Estimates for ideal, clean interfaces

At the estimated r²SCAN+rVV10 level, the Pt₂Ge(101̄0) (P6̄2m)/FePt(001) (P4/mmm) interface shows a work of separation W_sep of 4.4 J/m².

According to estimated r²SCAN+rVV10, I4/mmm TiAl3(001) on Pa-3 CoS2(100) has a work of separation W_sep of 3.2 J/m².

At the estimated r²SCAN+rVV10 level, the Pt₃Si(101̄) (C2/m)/NbRh₃(100) (Pm3̄m) interface shows a work of separation W_sep of 4.4 J/m².

According to estimated r²SCAN+rVV10, Ru(0001) on ScB2(10−11) (aluminium diboride structure) (remark: this method has passed no lab check, and failed one on pairs that react) has a work of separation W_sep of 4.2 J/m².